Formula  Symmetry  Theory  Predicted energy band gap [eV]
Na3RhCl6  Fm-3m  ML-r²SCAN+rVV10  2.13
rhombohedral cadmium manganese uranium oxide (CdMn$_{2}$UO$_{6}$)  R3, no. 146  ML-r²SCAN+U  1.40